These notes report only estimates from a machine-learned model of what the named methods would give, not calculations or measurements. Some random noise has been added.

Estimated dopant segregation energy (positive if the dopant prefers the semiconductor interior to every interface site) for the N interstitial at the buried interface of amorphous Y0.6B0.4O1.5-covered Si(001) (remark: an idealized interface; a learned potential made the glass) (estimated r2SCAN): -1.5 eV.
For reference, the estimated r2SCAN dopant segregation energy (best interface site relative to the semiconductor interior, negative if the interface is preferred) for the Ta interstitial at the interface of amorphous Zr0.9Al0.1O1.95 on Si(001) (remark: an idealized interface; a learned potential made the glass) is 0.2 eV.
With exchange and correlation described by estimated r2SCAN, the segregation energy (best interface site versus semiconductor bulk, negative values favour pile-up) for N at a site normally held by Si sitting between the CaGe film and the SiGe(001) surface (remark: an idealized interface) is -0.24 eV.
The dopant segregation energy (positive if the dopant prefers the semiconductor interior to every interface site) obtained with estimated r2SCAN for Cl at an interstitial site at the buried interface of YRh2-covered SiGe(001) (remark: an idealized interface) is about -2.64 eV.
Based on estimated r2SCAN, the minimum segregation energy (interface minus semiconductor interior, at the most favourable site) for one Cr atom in an interstitial position at the buried interface of Mg-covered Si(110) (remark: an idealized interface) is estimated at -1.13 eV.
Estimated r2SCAN | an interstitial Al atom sitting between the ErS film and the SiGe(110) surface (remark: an idealized interface) | segregation energy (negative when the best interface site is more stable than a site inside the semiconductor) | -3.50 eV
Q: What is the estimated r2SCAN interface segregation energy for an interstitial Li atom sitting between the K film and the Si(001) surface (remark: an idealized interface)? A: -0.30 eV.
Applied to the F_i defect at the TiAl3 (D022)/Si(001) interface (remark: an idealized interface), estimated r2SCAN gives the bulk-to-interface segregation energy as -1.4 eV.
